Estimates, from a fitted model

For each compound: ML-estimated total thermal conductivity [W/(cm K)]; ML-estimated Debye θ [K]; ML-estimated melting point T_m [K]
As3Gd2Na3O9: 0.0203 330 1201
BeAl1.98Cr0.02O4 (Pnma): 0.285 1100 2207
La3Na3Nd4Te12: 0.0080 170 1449
EuCd2Bi2: 0.0164 140 904
I4Re: 0.0100 110 686
Eu2Lu2O21Si6Yb2: 0.0428 450 2091
NiO6RuY2: 0.0334 450 1855
La2MgSi2: 0.0327 340 1683
SSb2Sr4: 0.0106 230 1711
Pb0.99Nb0.01Se: 0.0171 160 1331
Cs3ErS3: 0.0065 150 1228
CeOSbTe2: 0.0073 180 1275
Sc0.59Yb1.41Si2O7: 0.0392 530 2138
BiScSe3 (Pnma): 0.0095 200 1328
BaY2Se4: 0.0153 240 1822
K0.11Cu0.44Ag0.4InTe2: 0.0108 170 978
MgSb2Si: 0.103 250 955
F3I: 0.0114 170 355
S3Sn2Te: 0.0225 200 940
Ge0.77Tl0.23: 0.118 200 601
AlCs6Na3Sb4: 0.00446 130 859
NaAg0.04TeAu0.96: 0.0089 140 936
S3YYb: 0.0180 290 1786
CsSe2: 0.0057 120 741